| crystal | symmetry | theory | largest spin magnetic moment in an atom-centered sphere [μ_B] |
|---|---|---|---|
| Sr-Co-Mg compound SrCo₂Mg₉ | #141 | ML-r2SCAN | 1.7 |